At the ML-r2SCAN+rVV10 level, Ca2CoRuB2 (space group P-4m2) shows a stiffness matrix element C44 of 13.9 GPa.